Surrogate-model predictions

Formula	Space group	Case	Method	Remark	Result
InGaZnO4	P2/m	single Ti atom replacing Zn in the first coordination shell of Ag substituting for Ga, an ordered alloy	ML-HSE06	-	association energy for Ag_Ga(-1) + Ti_Zn(+2) → Ag_Ga–Ti_Zn(+1) 0.93 eV
diamond cubic Si	-	Se on the Si sublattice and the H interstitial side by side	estimated HSE06	shallow levels aren't counted	+1/0 level below the conduction band minimum 0.1 eV
α-Al2O3	-	P on O moving with a neighbouring V_O in the +1 charge state	surrogate r2SCAN	-	diffusion barrier 2.76 eV
bixbyite Sc2O3	-	Ti_Sc-O_i pair	ML-estimated HSE06	-	binding energy with pair and constituents neutral 1.66 eV
Cu2O	-	Al interstitial in the +3 charge state, cuprite	ML-r2SCAN	-	migration barrier 0.77 eV
diamond	-	substitutional cadmium on the carbon sublattice beside gold at a carbon site	ML-HSE06	-	binding energy for E_F pinned at the valence band's top 4.91 eV
4H-SiC	-	one N atom in an interstitial position in the first coordination shell of one Sc atom in place of a host Si atom	estimated HSE06	shallow levels aren't counted	location of ε(+2/+1) above the valence band edge 0.12 eV
cubic BN	-	1NN complex of a single Ta atom replacing B with one Ga atom in place of a host N atom	ML-HSE06	-	reaction energy gain for Ga_N(-1) + Ta_B(+1) → Ga_N–Ta_B(0) 3.68 eV